At the ML-DFT-r2SCAN level, YGa6 in contact with AlGaN2(0001) shows an interfacial energy of 1.01 J m⁻².
At the ML-DFT-r2SCAN level, V3Sn in contact with β-Ga2O3(001) shows an interfacial energy of 0.22 J m⁻².
According to ML-DFT-r2SCAN, Lu on O-terminated diamond(001) has an interfacial energy of -7.10 J m⁻².
At the ML-DFT-r2SCAN level, LaOs2 in contact with Si(001), with Te segregated at the interface shows an interfacial energy of -0.70 J m⁻².
At the ML-DFT-r2SCAN level, Ti3Rh5 in contact with InAlAs2(001) shows an interfacial energy of 0.84 J m⁻².
According to ML-DFT-r2SCAN, V2AlC on Ge(110) has an interfacial energy of 0.66 J m⁻².
According to ML-DFT-r2SCAN, Co2Si on diamond(111) has an interfacial energy of 3.57 J m⁻².
According to ML-DFT-r2SCAN, AuIn2 on GaSb(110) has an interfacial energy of 0.58 J m⁻².
According to ML-DFT-r2SCAN, La2Sb on Cd2SeTe(110) has an interfacial energy of -1.82 J m⁻².
At the ML-DFT-r2SCAN level, ErSi in contact with AlN(10-10) shows an interfacial energy of 1.81 J m⁻².
According to ML-DFT-r2SCAN, Ta3Au on InAlAs2(001) has an interfacial energy of 0.76 J m⁻².
At the ML-DFT-r2SCAN level, PtCoO2 in contact with Cd2SeTe(001) shows an interfacial energy of -1.27 J m⁻².
According to ML-DFT-r2SCAN, Li in contact with 6H-SiC(000-1) has an interfacial energy of 1.15 J m⁻².
According to ML-DFT-r2SCAN, VPd2 on CdSe(000-1) has an interfacial energy of 0.56 J m⁻².
At the ML-DFT-r2SCAN level, Nb3Sb in contact with diamond(111) shows an interfacial energy of 3.36 J m⁻².
At the ML-DFT-r2SCAN level, V3Si in contact with α-Ga2O3(0001) shows an interfacial energy of -1.08 J m⁻².
According to ML-DFT-r2SCAN, YPb3 in contact with CdZnTe2(001) has an interfacial energy of -0.34 J m⁻².
At the ML-DFT-r2SCAN level, ScGe in contact with diamond(001) shows an interfacial energy of 3.12 J m⁻².
According to ML-DFT-r2SCAN, Pt5Ga3 in contact with InAlAs2(110) has an interfacial energy of 0.42 J m⁻².
According to ML-DFT-r2SCAN, ScNi2 in contact with GaN(000-1) has an interfacial energy of 0.57 J m⁻².
According to ML-DFT-r2SCAN, Nb3Sb in contact with InAlAs2(110) has an interfacial energy of 0.90 J m⁻².
At the ML-DFT-r2SCAN level, WRh3 in contact with InAs(001) shows an interfacial energy of 0.76 J m⁻².
According to ML-DFT-r2SCAN, TiNi2Ga in contact with GaAs(110) has an interfacial energy of 0.84 J m⁻².
According to ML-DFT-r2SCAN, TiSb2 on BAs(110) has an interfacial energy of 1.21 J m⁻².